At the ML-r²SCAN+U level, the layered perovskite K$_{2}$MnF$_{4}$(001) surface shows a surface energy σ of 0.26 J m⁻².